Rough figures, taken from calculations and perturbed at random

We ran approximate HSE on S on Si's site next to Sn on Si's site in diamond cubic Si (Fd-3m) and found that its pair binding energy for (S_Si–Sn_Si) (q = +1) formed from S_Si (q = +1) + Sn_Si (q = 0) (> 0 is attractive) is 0.36 eV.
We ran approximate HSE on H at an interstitial site adjacent to a Si antisite on the C site in 4H-CSi and found that its pair binding energy for (Si_C–Hᵢ) (q = +1) formed from Si_C (q = 0) + Hᵢ (q = +1) (> 0 is attractive) is 0.44 eV.
We ran approximate HSE on F on O's site next to La on Hf's site in HfO2 (Pca21) and found that its pair binding energy for (F_O–La_Hf) (q = +1) formed from F_O (q = +1) + La_Hf (q = 0) (> 0 is attractive) is 0.34 eV.
When a P-on-N substitution adjacent to a Li-on-Ga substitution in wurtzite GaN is calculated with approximate HSE (remark: Li_Ga–P_N(+2) can rearrange into a lower defect; Li_Ga–P_N can rearrange into a lower defect), the pair binding energy for (Li_Ga–P_N) (q = +2) formed from Li_Ga (q = +1) + P_N (q = +1) (> 0 is attractive) is 3.87 eV.